Neural-network predictions for known or invented materials (not simulated directly)

Co8SbSe8 (Fm-3m) | ML-r²SCAN | crystal density: 7.14 g/cc